Surrogate-model predictions (not simulated directly):

According to ML-r²SCAN on a learned potential's paths, vanadium vacancy hopping in W5Si3-type V5Si3 (path: the easiest) has a migration barrier of 0.9 eV.
At the ML-r²SCAN on a learned potential's paths level, Ca diffusing interstitially in ordered Ba0.5Ca6.5LuC2N4F13 (P-1) (ion charge: 2, path: the easiest) shows a migration barrier of 1.2 eV.
At the ML-r²SCAN on a learned potential's paths level, O vacancy hopping in TiRu3O8 (Immm) (path: the easiest) shows a migration barrier of 1.4 eV.
According to ML-r²SCAN on a learned potential's paths, Ba vacancy hopping in Ba6Na4UW4O23 (Ibam) (ion charge: 2, path: the easiest) has a migration barrier of 1.8 eV.
At the ML-r²SCAN on a learned potential's paths level, Cu diffusing interstitially in Cs16Cu16SNO14 (I4_1/a) (ion charge: 2, path: the easiest) shows a migration barrier of 0.6 eV.
According to ML-HSE06 on a learned potential's paths, Li diffusing interstitially in KLiS (P4/nmm) (ion charge: 1, path: the easiest) has a migration barrier of 0.4 eV.
At the ML-r²SCAN on a learned potential's paths level, Fe diffusing interstitially in Ba2MgFeO8 (P2_1) (ion charge: 2, path: the easiest) shows a migration barrier of 0.9 eV.
At the ML-HSE06 on a learned potential's paths level, Cu vacancy hopping in PbCu2O2 (I4_1/amd) (ion charge: 1, path: the easiest) shows a migration barrier of 0.7 eV.
According to ML-r²SCAN+rVV10 on a learned potential's paths, Sr diffusing interstitially in orthorhombic inverse perovskite Sr3SiO (ion charge: 2, path: the easiest) has a migration barrier of 0.2 eV.
According to ML-HSE06 on a learned potential's paths, Sn migration by the vacancy mechanism in SnGe2As3 (C2/m) (charge: 3, path: the easiest) has a migration barrier of 1.0 eV.
According to ML-HSE06 on a learned potential's paths, K vacancy hopping in K4Li2P7 (P4_1) (ion charge: 2, path: the easiest) has a migration barrier of 0.5 eV.
At the ML-r²SCAN on a learned potential's paths level, N migration by the vacancy mechanism in TbCoNi3N3 (P4/mmm) (path: the easiest) shows a migration barrier of 1.8 eV.
According to ML-HSE06 on a learned potential's paths, Bi vacancy hopping in Bi5SbO8(NO3)4 (P2) (ion charge: 1, path: the easiest) has a migration barrier of 1.7 eV.
At the ML-HSE06 on a learned potential's paths level, Cd diffusing interstitially in CdGeP2 (I4cm) (ion charge: 2, path: the easiest) shows a migration barrier of 0.2 eV.
At the ML-r²SCAN on a learned potential's paths level, Bi migration by the vacancy mechanism in YBiSn2O7 (C2) (charge: 1, path: the easiest) shows a migration barrier of 2.6 eV.
At the ML-r²SCAN on a learned potential's paths level, Al vacancy hopping in Y3AlN2 (P6_3/mmc) (path: the easiest) shows a migration barrier of 0.8 eV.
At the ML-HSE06 on a learned potential's paths level, Pa vacancy hopping in LiPa3O8 (I4/mmm) (ion charge: 2, path: the easiest) shows a migration barrier of 2.9 eV.
According to ML-r²SCAN on a learned potential's paths, C migration by the interstitial mechanism in MgZnC (Cmme) (path: the easiest) has a migration barrier of 0.9 eV.
At the ML-r²SCAN on a learned potential's paths level, Cu diffusing interstitially in Ca2Cu2TeO5 (R3) (ion charge: 1, path: the easiest) shows a migration barrier of 0.2 eV.
According to ML-r²SCAN on a learned potential's paths, Dy diffusing interstitially in Dy2MoO6 (P2_1/c) (ion charge: 3, path: the easiest) has a migration barrier of 1.2 eV.
According to ML-r²SCAN+rVV10 on a learned potential's paths, Sr migration by the interstitial mechanism in Sr2Pd (R-3m) (path: the easiest) has a migration barrier of 0.3 eV.
According to ML-HSE06 on a learned potential's paths, O migration by the vacancy mechanism in Sb2O3 (I-42d) (charge: -2, path: the easiest) has a migration barrier of 0.5 eV.
At the ML-r²SCAN on a learned potential's paths level, Al diffusing interstitially in Ag8Ga2Al (C2/m) (path: the easiest) shows a migration barrier of 0.4 eV.
According to ML-r²SCAN on a learned potential's paths, Mg vacancy hopping in MgAs2O6 (C2/m) (ion charge: 2, path: the easiest) has a migration barrier of 1.8 eV.
At the ML-HSE06 on a learned potential's paths level, Ca diffusing interstitially in olivine-type Ca2GeS4 (ion charge: 2, path: the easiest) shows a migration barrier of 0.7 eV.
At the ML-r²SCAN on a learned potential's paths level, Ba vacancy hopping in Ba5Nb4O15 (P-3c1) (ion charge: 2, path: the easiest) shows a migration barrier of 0.9 eV.
According to ML-r²SCAN+rVV10 on a learned potential's paths, Ba vacancy hopping in BaSc3Se4 (P6_3/mmc) (path: the easiest) has a migration barrier of 0.9 eV.
According to ML-HSE06 on a learned potential's paths, Cs vacancy hopping in Cs2SiTe4 (C2/m) (ion charge: 3, path: the easiest) has a migration barrier of 0.4 eV.
At the ML-HSE06 on a learned potential's paths level, Cu migration by the vacancy mechanism in BaCuLaS3 (Cmcm) (charge: 1, path: the easiest) shows a migration barrier of 1.6 eV.
According to ML-HSE06 on a learned potential's paths, Ge diffusing interstitially in GeTe (P-31c) (ion charge: 2, path: the easiest) has a migration barrier of 0.3 eV.
According to ML-r²SCAN on a learned potential's paths, Ca diffusing interstitially in Ca3Ga2O6 (I4/mmm) (ion charge: 2, path: the easiest) has a migration barrier of 0.5 eV.
At the ML-r²SCAN on a learned potential's paths level, Ti vacancy hopping in TiCo2Sn3 (P4/mmm) (path: the easiest) shows a migration barrier of 1.9 eV.